The following values are all machine-learning estimates of the named functional's results, rather than calculations or measurements. Some random noise has been added.

What does ML-HSE06 give for the complex binding energy (neutral defects, energy released on pairing) of Re on W's site next to Te on S's site in 2H-WS2 (P63/mmc)? 0.4 eV.
Note on a vacancy of Sc next to Hf on Sc's site in cubic Sc2O3 (Ia-3): pairing energy for neutral pair from neutral constituents (positive = bound) with ML-HSE06 is about 3.8 eV.
Based on ML-HSE06, the binding energy (positive if bound) for neutral defects for the complex formed by a Ca-on-Mo substitution and a B-on-Mo substitution in molybdenite (moly disulfide) (P6_3/mmc) is estimated at about 1.4 eV.
The ML-HSE06 binding energy (positive if they attract) (between neutral defects) for a pair made of As on the O site and P on the O site in IGZO (InGaZnO<sub>4</sub>) (P2/m, ordered alloy) is 0.8 eV.
For a vacant Se site and Si on the Mo sublattice side by side in 1L MoSe<sub>2</sub>, the ML-HSE06 association energy (energy released on pairing, with all species neutral) is 2.7 eV.
The binding energy (positive if they attract) (between neutral defects) that ML-HSE06 assigns to Cr on Hf's site next to interstitial B in monoclinic HfO2 (P21/c) is about 5.3 eV.
Checked the ML-HSE06 pairing energy (positive if bound) for neutral pair from neutral constituents for Pt_Zr–S_i in zircon-type ZrSiO4 and got 3.17 eV.
For the complex binding energy (neutral defects, positive means attraction) of the palladium–ruthenium complex (Pdᵢ–Ru_{Si}) in HfSiO₄ (I4₁/amd), ML-HSE06 yields about 5.2 eV.
This section concerns an O-site vacancy paired with W at an interstitial site (V_O–Wᵢ) in rutile (titanium(IV) oxide), whose binding energy (positive if they attract) (between neutral defects) in ML-HSE06 is -0.08 eV.
The predicted complex binding energy for neutral defects (> 0 is attractive) for the Ga_Zn–Coᵢ pair in zinc-blende ZnTe, using ML-HSE06, is 0.6 eV.
Turning to the nearest-neighbour pair of substitutional Bi on the S site and a single Zr atom replacing W in 1L WS<sub>2</sub>, the ML-HSE06 binding energy (neutral pair relative to its separate neutral parts, positive if bound) amounts to 0.6 eV.
At the ML-HSE06 level, the binding energy (energy released when two neutral defects form a neutral pair) for the nearest-neighbour configuration of one Mn atom adsorbed on the sheet and an adsorbed Mn atom in 1L WS<sub>2</sub> is 3.51 eV.
The binding energy (positive if they attract) (between neutral defects) obtained with ML-HSE06 for the Ruᵢ–Te_{O} center in o-HfO₂ (Pca2₁) is 0.4 eV.
The ML-HSE06 prediction for the E_bind (neutral pair from neutral constituents, > 0 is attractive) of the vacancy-titanium pair (V_Ca–Ti_i) in fluorite CaF2 is about 11.8 eV.
For As on O's site next to P on O's site in InGaZnO4 (P2/m, an ordered alloy), the binding energy of the complex (neutral pair from neutral constituents, positive = bound) at the ML-HSE06 level of theory is about 0.81 eV.
The ML-HSE06 prediction for the E_b (neutral defects, positive means attraction) of Be on Al's site next to interstitial Li in rhombohedral LaAlO3 (R-3c) is 4.8 eV.
Result for the (Ge_Ga + Sb_P) complex in zinc-blende gallium phosphide (F-43m, #216), ML-HSE06 level, binding energy E_b (neutral defects, isolated defects minus complex): -0.1 eV.
